Learned estimates of DFT results.

[ML-r2SCAN+rVV10] monoclinic C13H14BrNO2S2 (P21): hole effective mass m_h* = 9.7 m0
[ML-r2SCAN meta-GGA] orthorhombic K2MgBeP2 (Ibam): shear modulus G = 22.6 GPa
[an ML model of a dielectric-dependent hybrid + spin-orbit coupling] β-Al0.25In0.25Ga1.5O3/β-Al0.75In0.5Ga0.75O3 on β-Ga2O3(−201) (remark: this method failed a lab check): barrier height for holes going from the first layer to the second layer = -0.18 eV
[ML-r2SCAN+rVV10] Pt2Te3 (0001) (R-3m)/PrMg (100) (Pm-3m) junction (remark: this method failed a lab check): W_sep = 1.98 J/m2
[ML-r2SCAN with hybrid band edges] 1L-MoS2–Al0.6Y0.4O1.5 interface (remark: a learned potential made the glass; this method failed a lab check): CBO (barrier for electrons) = 2.95 eV
[ML-r2SCAN meta-GGA] tetragonal HfSnGe2O7 (P4/mmm): predicted band gap = 2.28 eV
[ML-r2SCAN+rVV10] MgF2 (100) (P42/mnm)/YCuS2 (100) (Pnma) junction (remark: this method failed a lab check): W_sep = 0.67 J/m2
[ML-r2SCAN+D3] glassy Ga–Te–S (30 at.% Ga, 46 at.% Te and 24 at.% S) (remark: a learned potential made the glass): predicted electronic gap not counting tail states = 1.23 eV